Predictions of a model fitted to DFT for real and hypothetical materials (not first-principles results):

Formula	Space group	Functional	Hole eff. mass [m_0]
C13H15FeN2	P-1	ML-r2SCAN+rVV10	21.4
Y2Ca2Se5	P-3m1	ML-r2SCAN+rVV10	0.84
MnTbFr2H8	Cc	ML-DFT-r2SCAN	13.4
CsRbNaPO4	P213	ML-DFT-r2SCAN	17.2